Machine-learning estimates, not calculations

Q: What does surrogate HSE06 hybrid DFT give for Sn on Al's site next to Zn on Al's site in wurtzite AlN (P63mc)?
A: The binding energy (positive if they attract) (Fermi level at mid-gap) is 0.59 eV.

Task: estimate the surrogate HSE06 hybrid DFT result for oxygen incorporated on the sulfur sublattice paired with interstitial chromium in 2H-tungsten disulfide.
Answer: binding energy (positive if they attract) (Fermi level at the valence band's top) 0.05 eV

Q: What does ML-HSE06 hybrid DFT give for interstitial chromium paired with interstitial iron in ordered Hf0.5Zr0.5O2 (Pc) (an ordered alloy) (remark: shallow levels aren't counted)?
A: The transition level below conduction band (+6/+5) is 4.16 eV.

Task: estimate the surrogate HSE06 hybrid DFT result for silver incorporated on the carbon sublattice paired with interstitial nickel in 4H-silicon carbide.
Answer: binding energy (positive if they attract) (Ag_C(0) + Ni_i(0) → Ag_C–Ni_i(0)) 1.59 eV

Q: What does ML-estimated HSE06 hybrid DFT give for beryllium incorporated on the aluminum sublattice paired with interstitial nitrogen in α-alumina (remark: shallow levels aren't counted)?
A: The transition level above valence band (-1/-2) is 4.4 eV.

Task: estimate the surrogate HSE06 hybrid DFT result for interstitial sulfur (S(i)) diffusion in tetragonal zirconia (q = -2).
Answer: migration barrier 1.16 eV

Q: What does estimated HSE06 hybrid DFT give for beryllium incorporated on the tin sublattice paired with niobium incorporated on the tin sublattice in romarchite (tin monoxide) (remark: shallow levels aren't counted)?
A: The transition level below conduction band (+1/0) is 0.34 eV.

Task: estimate the ML-estimated HSE06 hybrid DFT result for Cu on La's site next to a vacancy of O in rhombohedral LaAlO3 (R-3c).
Answer: binding energy (positive if they attract) (Cu_La(0) + v_O(+2) → Cu_La–v_O(+2)) 0.94 eV

Q: What does estimated HSE06 hybrid DFT give for phosphorus incorporated on the hafnium sublattice paired with silicon incorporated on the hafnium sublattice in monoclinic hafnium oxide?
A: The binding energy (positive if they attract) (between neutral defects) is 0.74 eV.

Task: estimate the ML-r2SCAN meta-GGA result for titanium-vacancy-assisted migration of titanium-site tantalum in rutile titanium dioxide (q = -3).
Answer: migration barrier 2.55 eV

Task: estimate the ML-predicted HSE06 hybrid DFT result for chlorine incorporated on the oxygen sublattice paired with phosphorus incorporated on the silicon sublattice in disilicon dinitride oxide (Si2N2O) (Cmc21).
Answer: binding energy (positive if they attract) (Cl_O(+1) + P_Si(+1) → Cl_O–P_Si(+2)) -0.74 eV

Task: estimate the ML-predicted HSE06 hybrid DFT result for zinc-vacancy-assisted migration of zinc-site beryllium in zinc telluride (ZnTe) (q = -2).
Answer: migration barrier 1.5 eV

Q: What does surrogate HSE06 hybrid DFT give for La on Si's site next to P on Si's site in beta-Si3N4 (P63/m)?
A: The binding energy (positive if they attract) (La_Si(-1) + P_Si(+1) → La_Si–P_Si(0)) is 1.08 eV.

Q: What does surrogate HSE06 hybrid DFT give for carbon incorporated on the tin sublattice paired with calcium incorporated on the tin sublattice in tetragonal rutile tin dioxide (remark: shallow levels aren't counted)?
A: The transition level above valence band (+1/0) is 0.65 eV.

Task: estimate the surrogate HSE06 hybrid DFT result for Fe on Ga's site next to Nb on Ga's site in beta-Ga2O3 (C2/m) (remark: shallow levels aren't counted).
Answer: transition level above valence band (+1/0) 3.47 eV

Task: estimate the ML-predicted HSE06 hybrid DFT result for lanthanum incorporated on the germanium sublattice paired with niobium incorporated on the germanium sublattice in tetragonal germanium dioxide.
Answer: binding energy (positive if they attract) (Fermi level at mid-gap) 0.66 eV

Q: What does ML-predicted r2SCAN meta-GGA give for oxygen-vacancy-assisted migration of oxygen-site phosphorus in hexagonal lanthanum oxide (q = -1)?
A: The migration barrier is 2.74 eV.

Task: estimate the ML-estimated HSE06 hybrid DFT result for Y on Ga's site next to interstitial N in wurtzite GaN (P63mc).
Answer: binding energy (positive if they attract) (Y_Ga(0) + N_i(+3) → Y_Ga–N_i(+3)) 0.23 eV

Q: What does ML-HSE06 hybrid DFT give for lithium incorporated on the silicon sublattice paired with magnesium incorporated on the silicon sublattice in alpha-quartz silica (P3221)?
A: The binding energy (positive if they attract) (Li_Si(-1) + Mg_Si(-1) → Li_Si–Mg_Si(-2)) is 1.75 eV.

Q: What does surrogate HSE06 hybrid DFT give for iron incorporated on the gallium sublattice paired with manganese incorporated on the gallium sublattice in IGZO (InGaZnO4) (P2/m) (an ordered alloy)?
A: The binding energy (positive if they attract) (Fe_Ga(0) + Mn_Ga(+2) → Fe_Ga–Mn_Ga(+2)) is 0.05 eV.

Task: estimate the estimated HSE06 hybrid DFT result for interstitial Be next to interstitial vanadium (V, which isn't a vacancy) in h-BN (P63/mmc).
Answer: binding energy (positive if they attract) (between neutral defects) 1.32 eV

Q: What does surrogate HSE06 hybrid DFT give for interstitial tantalum (Ta(i)) diffusion in silicon (Si) (q = +2)?
A: The migration barrier is 2.41 eV.

Task: estimate the ML-HSE06 hybrid DFT result for gallium on a lattice site paired with lanthanum on a lattice site in germanium (Ge).
Answer: binding energy (positive if they attract) (between neutral defects) 0.92 eV

Q: What does surrogate r2SCAN meta-GGA give for interstitial carbon (C(i)) diffusion in zircon-type ZrSiO4 (q = +4)?
A: The migration barrier is 1.78 eV.

Q: What does ML-estimated HSE06 hybrid DFT give for iron incorporated on the aluminum sublattice paired with tellurium incorporated on the arsenic sublattice in aluminum arsenide (AlAs)?
A: The binding energy (positive if they attract) (Fe_Al(0) + Te_As(+1) → Fe_Al–Te_As(+1)) is 0.25 eV.

Task: estimate the ML-estimated HSE06 hybrid DFT result for oxygen incorporated on the phosphorus sublattice paired with yttrium incorporated on the gallium sublattice in gallium phosphide (GaP).
Answer: binding energy (positive if they attract) (O_P(+1) + Y_Ga(0) → O_P–Y_Ga(+1)) 0.97 eV

Q: What does ML-HSE06 hybrid DFT give for interstitial antimony (Sb(i)) diffusion in zinc-blende ZnS (q = +3)?
A: The migration barrier is 1.28 eV.

Q: What does ML-estimated HSE06 hybrid DFT give for B on Ga's site next to F on As's site in zinc-blende GaAs (F-43m)?
A: The binding energy (positive if they attract) (between neutral defects) is 0.47 eV.

Q: What does estimated r2SCAN meta-GGA give for Sc migration by the interstitial mechanism in MoS2 (P63/mmc) (bulk 2H, charge +3)?
A: The migration barrier is 1.3 eV.

Task: estimate the surrogate HSE06 hybrid DFT result for iodine incorporated on the tellurium sublattice paired with yttrium incorporated on the cadmium sublattice in cadmium telluride (CdTe).
Answer: binding energy (positive if they attract) (between neutral defects) -0.01 eV

Task: estimate the surrogate HSE06 hybrid DFT result for zinc incorporated on the silicon sublattice paired with interstitial nitrogen in zinc-blende Si0.5Ge0.5 (an ordered alloy) (remark: shallow levels aren't counted).
Answer: transition level above valence band (0/-1) 0.13 eV